Surrogate-model predictions

cubic ZrRu(111)/orthorhombic BaCu2S2(001) stack by ML-estimated r2SCAN+rVV10 (remark: this method failed a lab check: work of separation) -> work of separation 3.46 J/m²
Cmcm Zr3AlN(001) on C2/m TiO(20-1) by ML-estimated r2SCAN+rVV10 -> work of separation 2.09 J/m²
hexagonal Pt2B(0001)/polar orthorhombic ZrO2(210) stack by ML-estimated r2SCAN+rVV10 (remark: this method failed a lab check: work of separation) -> work of separation 1.42 J/m²
P63/mmc Sr(0001) on P63/mmc Ho(10-11) by ML-estimated r2SCAN+rVV10 -> work of separation 1.38 J/m²
Im-3m Ta(110) on P-1 CaGe2O5(010) by ML-estimated r2SCAN+rVV10 (remark: this method failed a lab check: work of separation) -> work of separation 2.57 J/m²
CuAu-I-type MnPt(101)/B2 NdCd(100) stack by ML-estimated r2SCAN+rVV10 -> work of separation 3.01 J/m²
R-3m MoB2(10-14) on Pm-3m TmMg(100) by ML-estimated r2SCAN+rVV10 -> work of separation 3.34 J/m²
Cmcm CaAg(001) on P63/mmc LiO(0001) by ML-estimated r2SCAN+rVV10 (remark: this method failed a lab check: work of separation) -> work of separation 3.7 J/m²